Machine-learning estimates for real and hypothetical materials (not calculations):

ML-r2SCAN run on ZrFe4Si6 (space group #121) finished: stiffness matrix element C33 = 380 GPa
ML-r2SCAN run on FeNi12Pt3 (space group #123) finished: stiffness matrix element C33 = 307 GPa
ML-r²SCAN+rVV10 run on Y5Zr2Ni2Ge4Te5 (space group Cm) finished: stiffness matrix element C33 = 132 GPa
ML-r2SCAN run on KMn4As3 (space group #123) finished: stiffness matrix element C33 = 55 GPa
ML-r2SCAN run on ScZr5Al3 (space group #193) finished: stiffness matrix element C33 = 192 GPa
ML-r2SCAN run on Sr3TiGe4PdRh4 (space group #25) finished: stiffness matrix element C33 = 129 GPa
ML-r²SCAN+rVV10 run on (S8)3(AsI3) (space group R3m) finished: stiffness matrix element C33 = 16 GPa
ML-r2SCAN run on CoScCr (space group #12) finished: stiffness matrix element C33 = 165 GPa
ML-r2SCAN run on V2PdRh9 (space group P4/mmm) finished: stiffness matrix element C33 = 401 GPa
ML-r2SCAN run on YEr7Cu7H12Rh13 (space group #1) finished: stiffness matrix element C33 = 224 GPa
ML-r2SCAN run on LaTa3O9 (space group #11) finished: stiffness matrix element C33 = 256 GPa
ML-r2SCAN run on CuNi4Sn3Ir4Ru (space group #119) finished: stiffness matrix element C33 = 280 GPa
ML-r²SCAN+rVV10 and r²SCAN run on KZn2NbSe4 (space group #40) finished: stiffness matrix element C33 = 59 GPa
ML-r2SCAN run on MoNi4Pd3 (space group #139) finished: stiffness matrix element C33 = 268 GPa
ML-r2SCAN run on SmPd2Ni (space group #62) finished: stiffness matrix element C33 = 192 GPa
ML-r²SCAN and PBEsol+U run on Li4MnSi2S7 (space group Cc) finished: stiffness matrix element C33 = 69 GPa
ML-r²SCAN+rVV10 run on Ba3Be9Te4S8 (space group #147) finished: stiffness matrix element C33 = 83 GPa
ML-r2SCAN run on Sc2Al2Ir3Cu (space group #71) finished: stiffness matrix element C33 = 245 GPa
ML-r²SCAN+rVV10 run on ZnSbSe2F7 (space group #4) finished: stiffness matrix element C33 = 41 GPa
ML-r2SCAN run on ScRuIr2B (space group P4/mmm) finished: stiffness matrix element C33 = 497 GPa
ML-r2SCAN run on MnCoNi2Ge2 (space group #156) finished: stiffness matrix element C33 = 239 GPa
ML-r2SCAN run on CrCuNi3Rh2 (space group P-31m) finished: stiffness matrix element C33 = 349 GPa
ML-r2SCAN run on SbSe(PSe4) (space group #15) finished: stiffness matrix element C33 = 31 GPa
ML-r2SCAN run on Sc10Al3In2Sn15Pd4 (space group #55) finished: stiffness matrix element C33 = 131 GPa